| Compound | Space group | System | Theory | Result |
|---|---|---|---|---|
| Mg21Zn8Ga3 | Pnma | - | ML-r²SCAN | incompressibility 50 GPa |
| Ta3Nb2Re | Cmmm | - | ML-r2SCAN+rVV10 | E_form -0.2 eV/atom |
| Ba3La2Ag4Au12 | P4/mmm | (201) surface | an ML model of the study of adsorption in HSE06 (starting from r2SCAN's structures) | E_ads(H) from HSE06 -0.2 eV |
| ZrGa2Fe9 (10-14) surface | R-3m | - | ML-RPBE | O adsorption energy (RPBE) -1.4 eV |